According to ML-r2SCAN, PbAsO₂Cl (P2₁2₁2₁) has an effective mass of electrons of 1.49 m0.

According to ML-r²SCAN+U, Ni₂GeMoF₁₀ (P1) has an effective mass of electrons of 16.9 m0.

According to ML-r²SCAN+U, Li₂VF₄ (Imma) has an effective mass of electrons of 0.69 m0.

At the ML-r²SCAN+rVV10 level, SiI4 (P21/c) shows an effective mass of electrons of 1.68 m0.

According to ML-r²SCAN+rVV10, Na2ZrGeS4 (P2/m) has an effective mass of electrons of 0.59 m0.

At the ML-r2SCAN level, GaAl₂CrS₆ (C2/c) shows an effective mass of electrons of 2.04 m0.

At the ML-r²SCAN+rVV10 level, AsP₇O₁₆F₈ (Cc) shows an effective mass of electrons of 8.5 m0.

According to ML-r²SCAN+U, Ba₂AlCoO₅ (P2₁/c) has an effective mass of electrons of 34 m0.

According to ML-r²SCAN+rVV10, Tl2HgCl8 (C2/m) has an effective mass of electrons of 0.48 m0.

According to ML-r²SCAN+rVV10, copper titanate (Pmma) has an effective mass of electrons of 2.67 m0.

At the ML-r²SCAN+rVV10 level, WMo₂Te₆ (P-6m2) shows an effective mass of electrons of 0.74 m0.

According to ML-r2SCAN, Cs3Mg2BaF9 (Pmmn) has an effective mass of electrons of 0.49 m0.

According to ML-r²SCAN+rVV10, Ge16H21InClN (P-1) has an effective mass of electrons of 0.86 m0.

According to ML-r²SCAN+rVV10, Ca2SbH (P4/nmm) has an effective mass of electrons of 0.46 m0.

At the ML-r²SCAN+U level, Cs₂NaNiF₆ (C2/m) shows an effective mass of electrons of 14.8 m0.

At the ML-r2SCAN level, germanium monosulfide (P2₁2₁2₁) shows an effective mass of electrons of 0.49 m0.

At the ML-r²SCAN+rVV10 level, C₆H₆CdN₁₀O₂S (C2/m) shows an effective mass of electrons of 7.3 m0.

At the ML-r²SCAN+U level, MgAs₂(PO₄)₂F₂ (I-4m2) shows an effective mass of electrons of 1.18 m0.

At the ML-r²SCAN+rVV10 level, Sr4CaS5 (I4) shows an effective mass of electrons of 0.43 m0.

According to ML-r2SCAN, Ba4CaZr5O15 (P4/m) has an effective mass of electrons of 0.61 m0.

At the ML-r²SCAN+rVV10 level, CsMn₂Cl₅ (I4/mcm) shows an effective mass of electrons of 4.5 m0.

According to ML-r²SCAN+rVV10, bromine pentafluoride (Pna2₁) has an effective mass of electrons of 3.6 m0.

At the ML-r²SCAN+rVV10 level, PbUTe₂O₈ (P2₁/c) shows an effective mass of electrons of 29 m0.

According to ML-r²SCAN+rVV10, NbSe₄ (C2/c) has an effective mass of electrons of 0.61 m0.

At the ML-r2SCAN level, BeHgSi₂P₄ (P-1) shows an effective mass of electrons of 0.45 m0.

According to ML-r²SCAN+U, K₃MoO₅ (P4/nmm) has an effective mass of electrons of 17.9 m0.

According to ML-r2SCAN, Sr₂Y₄MgOsS₄O₈ (P-4m2) has an effective mass of electrons of 3.9 m0.

At the ML-r2SCAN level, Y2BiSb3Se12 (C2/c) shows an effective mass of electrons of 0.52 m0.

At the ML-r²SCAN+rVV10 level, In₂Sn₂S₅ (C2/m) shows an effective mass of electrons of 0.39 m0.

At the ML-r²SCAN+rVV10 level, Li2BeGe (F-43m) shows an effective mass of electrons of 0.36 m0.

At the ML-r2SCAN level, SrPr₄Y₄O₁₁F₄ (P-4n2) shows an effective mass of electrons of 1.08 m0.

At the ML-r²SCAN+rVV10 level, SrIn3RuPbF10 (P-1) shows an effective mass of electrons of 5.2 m0.